Estimates, from a fitted model

Columns: ML-estimated band gap [eV]; ML-estimated coefficient of thermal expansion [10⁻⁶/K]; ML-estimated melting point [K]; ML-estimated θ_D [K]
Tl4(SnSe5)3: 1.2 15.3 773 150
LuB3Pb2O8: 3.8 12.4 1361 320
PtIrOsO6: 0.67 5.0 1506 370
Cs2HfI2(SO3)2: 3.9 23.1 998 180
CdSnSb2: 0.09 5.8 679 200
Zn2OsSO7: 2.5 7.7 1221 350
RbCeTe4: 1.0 22.4 1237 160
AgGa(SeO4)2: 3.5 12.9 840 310
ReNCl [R-3m]: 1.5 13.3 1148 270
BaC2Br0.4N1.6O2: 4.8 20.4 958 260
Mg2SiSe4: 3.0 12.7 1329 280
Fe4Ti3O12: 1.9 8.6 1764 610
Ca3CrTc3S4Cl13: 1.5 19.9 860 220
Mg3Sc4O9: 5.9 8.0 2367 680
CuGa0.13Cr0.87O2: 3.1 6.6 1831 460
Ir0.58Rh0.324Pd0.036Se2: 0.63 9.9 1384 230
Ag2V4S4O19: 2.1 12.7 1001 390
B1.8Al4.2As: 1.3 9.1 1376 550
Cu2GeS2.19Se0.81: 1.5 9.9 1033 300
K2Ti2Se9: 1.3 24.7 850 180
Rb2Cd9As3Se12Br5: 2.2 20.2 912 160
BaCu2P2O8: 2.7 10.3 1412 360
Tl2HfI6: 2.4 28.7 878 100
Sc2.91Y0.09GaO6: 5.7 9.0 2282 630
MgP2: 2.1 4.2 1277 410
In0.2Al0.8As: 2.2 4.8 1586 350
RbBiS1.92Se0.08: 1.2 22.0 1073 190
NbGaPt: 0.49 7.3 1720 310
Zr0.99Ti0.01SiO4: 6.7 3.5 2164 730
NaGeAs: 0.9 19.4 911 280
Cd0.42Mg0.58S: 3.7 4.8 1546 280
GaBiSe3: 1.3 11.0 982 180